# Values estimated by a neural network for materials that may not exist

P6/mmm YCu5(10-10) on Fm-3m Cu(110), fit 2 by ML-r2SCAN+rVV10 (remark: this method failed a lab check) -> work of separation 3.3 J/m²
Cd dissolved in Al at 650 K by ML-r2SCAN -> grain-boundary segregation free energy ΔG_seg -0.4 eV
gadolinium tantalum oxide (GdTaO4) (C2/c), (110) surface, from the bulk band edges by ML-r2SCAN -> VBM depth below vacuum 5.5 eV
aluminum niobium oxide (AlNb2O6) (Cmmm) by ML-r2SCAN0 -> low-frequency dielectric constant 33
AgMg2ScSe4 (I-42m) by ML-HSE06 -> optical permittivity ε_opt 4.9
thallium cadmium telluride (Tl2CdTe4) (I-4), (100) surface by ML-r2SCAN -> VBM depth below vacuum 5.3 eV
amorphous Si0.05Sb0.16Te0.79 by an ML model of a learned potential -> density (d) 5.8 g cm⁻³
AlxGa1−xAs (x = 0.5625)/InxAl1−xAs (x = 0.5625) heterostructure, strained to InP (110) by ML-HSE06 + spin-orbit coupling (remark: this method failed a lab check) -> ΔE_c (In0.5625Al0.4375As relative to Al0.5625Ga0.4375As) -0.1 eV
Bi2NbO4Br3 (P21/m) by ML-r2SCAN+rVV10 -> estimated band-gap energy 2.1 eV
NaCoGe2O6(010) (Cm) by ML-r2SCAN -> VBM depth below vacuum 6.0 eV
lithium manganese sulfide (Li2Mn2S3) (C2/c) by ML-r2SCAN and HSE06 -> low-frequency dielectric constant 9
Pr2Si2O7 (P21/c) by ML-HSE06 -> optical permittivity ε_opt 3.1
lead(111) contact to ML hafnium disulfide by ML-r2SCAN+rVV10 -> unrelaxed work of adhesion 0.5 J/m²
Ca3TeSe2 (Immm) by ML-HSE06 -> estimated band-gap energy 2.5 eV
terbium gallium sulfide (Tb4GaS3) (Pm-3m) by ML-r2SCAN -> elastic shear modulus 55 GPa
TiRh2Al3 intermetallic (P4/mmm), (310) surface by ML-r2SCAN -> work function Φ 4.3 eV
C6H6CeNO8S (P-1) by ML-r2SCANh -> optical permittivity ε_opt 2.9
lanthanum scandate/CaHfxTi1−xO3 (x = 0.5) heterostructure, strained to LaGaO3 (001) by an ML model of a dielectric-dependent hybrid + spin-orbit coupling (remark: this method failed a lab check) -> ΔE_v (LaScO3 relative to CaHf0.5Ti0.5O3) 0.3 eV
ruthenium aluminum antimonide (Ru2AlSb) (Fm-3m), neutral vacant Ru site, Ru-rich limit by ML-r2SCAN -> E_form 0.1 eV
magnesium tungsten oxide (Mg3WO6) (R-3) by ML-r2SCAN+U -> direction-averaged coefficient of linear thermal expansion (CLTE) at 300 K 10 ppm/°C
cobalt distannide on top of c-BN(110) by ML-r2SCAN with HSE06 band edges (remark: this method failed a lab check) -> n-SBH 2.5 eV
uranium bismuth nitride (UBi3N) (P2/m) by ML-r2SCAN -> formation enthalpy -0.5 eV atom⁻¹
magnesium indium sulfide (Mg3In2S6) (R3), (01-12) surface by ML-r2SCAN+rVV10 -> surface formation energy 0.7 J/m²
AgGeO(AsO4) (C2/c), Ge on As's site by ML-HSE06 (remark: further charges may be stable) -> acceptor ionization energy (0/-) 0.6 eV